## NbB2/AlN(10-10)
ML-r2SCAN results
interfacial energy per unit area (γ_int): 2.41 J/m^2

## OsO2/ZnS(110)
ML-r2SCAN results
interfacial energy per unit area (γ_int): -0.09 J/m^2

## HfNi2Si2/AlN(0001)
ML-r2SCAN results
interfacial energy per unit area (γ_int): 2.05 J/m^2

## YB2/AlGaN2(10-10)
ML-r2SCAN results
interfacial energy per unit area (γ_int): 1.10 J/m^2

## Ta2Ni/Si(001), with Mg segregated at the interface
ML-r2SCAN results
interfacial energy per unit area (γ_int): 0.33 J/m^2

## Pt3Sn/GaAs(001)
ML-r2SCAN results
interfacial energy per unit area (γ_int): 0.29 J/m^2

## AuAl2/ZnO(10-10)
ML-r2SCAN results
interfacial energy per unit area (γ_int): -1.86 J/m^2

## HfRu/AlAs(001)
ML-r2SCAN results
interfacial energy per unit area (γ_int): 1.27 J/m^2

## MgEr/β-Ga2O3(001)
ML-r2SCAN results
interfacial energy per unit area (γ_int): -5.72 J/m^2

## MoN/Cd2SeTe(110)
ML-r2SCAN results
interfacial energy per unit area (γ_int): -2.10 J/m^2

## Ca2N/AlP(001)
ML-r2SCAN results
interfacial energy per unit area (γ_int): -0.30 J/m^2

## WGe2/6H-SiC(0001)
ML-r2SCAN results
interfacial energy per unit area (γ_int): 2.06 J/m^2

## TaNi2/SiGe(110)
ML-r2SCAN results
interfacial energy per unit area (γ_int): 0.44 J/m^2

## VSn2/ZnO(0001)
ML-r2SCAN results
interfacial energy per unit area (γ_int): 0.00 J/m^2

## ZrAl3 on AlAs(110)
ML-r2SCAN results
interfacial energy per unit area (γ_int): 1.18 J/m^2

## Eu on GaN(000-1)
ML-r2SCAN results
interfacial energy per unit area (γ_int): -0.17 J/m^2

## Be/CdS(000-1)
ML-r2SCAN results
interfacial energy per unit area (γ_int): 0.82 J/m^2

## ZrIr3/ZnO(0001)
ML-r2SCAN results
interfacial energy per unit area (γ_int): -0.60 J/m^2

## EuSi2/CdS(0001)
ML-r2SCAN results
interfacial energy per unit area (γ_int): -1.36 J/m^2

## VNi3/BP(001)
ML-r2SCAN results
interfacial energy per unit area (γ_int): 1.27 J/m^2

## NbO/ZnO(10-10)
ML-r2SCAN results
interfacial energy per unit area (γ_int): -2.18 J/m^2

## HfB2/GaN(10-10)
ML-r2SCAN results
interfacial energy per unit area (γ_int): 1.57 J/m^2

## Ta/Ga2AsSb(001)
ML-r2SCAN results
interfacial energy per unit area (γ_int): 0.41 J/m^2

## CoSn2/Ge(110)
ML-r2SCAN results
interfacial energy per unit area (γ_int): 0.66 J/m^2